Machine-learning estimates, not calculations

[estimated DFT-HSE06] monoclinic Ga2O3, Li at an interstitial site neighboring F substituting for O: association energy (energy released on pairing) for neutral pair from neutral constituents = -0.39 eV
[ML-DFT-HSE06] corundum (Al2O3), N substituting for O neighboring B substituting for Al: association energy (energy released on pairing) for (B_Al–N_O)^{0} formed from B_Al^{0} + N_O^{0} = 0.65 eV
[ML-DFT-HSE06] 4H-SiC [#186], In substituting for C neighboring Cl substituting for C: association energy (energy released on pairing) for (Cl_C–In_C)^{2-} formed from Cl_C^{-} + In_C^{-} = 0.18 eV
[estimated DFT-HSE06] monoclinic ZrHfO4 [#7], interstitial Zr neighboring P substituting for Zr, modeled as an ordered alloy: association energy (energy released on pairing) for neutral pair from neutral constituents = 3.17 eV
[estimated DFT-HSE06] zinc-blende InP, Ge substituting for In neighboring B substituting for In: association energy (energy released on pairing) for E_F at the CBM = -0.08 eV
[ML-estimated DFT-HSE06] β-Si3N4, Si on the N site neighboring As substituting for N: association energy (energy released on pairing) for (As_N–Si_N)^{2+} formed from As_N^{+} + Si_N^{+} = 0.79 eV
[surrogate DFT-HSE06] zinc-blende ZnS, F at an interstitial site neighboring Cl substituting for S: association energy (energy released on pairing) for E_F at midgap = 0.74 eV
[ML-estimated DFT-HSE06] zinc-blende GaAs [F-43m], Be on Ga's site next to In on Ga's site: association energy (energy released on pairing) for E_F at the CBM = 0.02 eV
[ML-DFT-HSE06] monoclinic HfO2, F at an interstitial site neighboring La substituting for Hf: association energy (energy released on pairing) for neutral pair from neutral constituents = 1.79 eV
[estimated DFT-HSE06] 2H-WSe2 [#194], S substituting for Se neighboring Cl substituting for Se: association energy (energy released on pairing) for (Cl_Se–S_Se)^{0} formed from Cl_Se^{0} + S_Se^{0} = 0.06 eV
[ML-estimated DFT-HSE06] 2H-MoS2 [#194], Cl at an interstitial site neighboring Si substituting for Mo: association energy (energy released on pairing) for (Si_Mo–Cl_i)^{-} formed from Si_Mo^{2-} + Cl_i^{+} = 1.83 eV
[ML-estimated DFT-HSE06] monoclinic ZrO2 [P21/c], B on Zr's site next to interstitial Fe: association energy (energy released on pairing) for (B_Zr–Fe_i)^{3+} formed from B_Zr^{0} + Fe_i^{3+} = 1.68 eV
[ML-predicted DFT-HSE06] bixbyite In2O3 [#206], N substituting for O neighboring Fe substituting for In: association energy (energy released on pairing) for (Fe_In–N_O)^{-} formed from Fe_In^{0} + N_O^{-} = 0.03 eV
[surrogate DFT-HSE06] CuAu-type GaInAs2, Ti substituting for Ga neighboring Ge substituting for In, modeled as an ordered alloy: association energy (energy released on pairing) for E_F at the VBM = -0.28 eV
[surrogate DFT-HSE06] wurtzite AlN, W substituting for Al neighboring P substituting for Al: association energy (energy released on pairing) for E_F at the CBM = 0.75 eV
[ML-DFT-HSE06] wurtzite GaN, Cu at an interstitial site neighboring Mg substituting for Ga: association energy (energy released on pairing) for E_F at midgap = 0.88 eV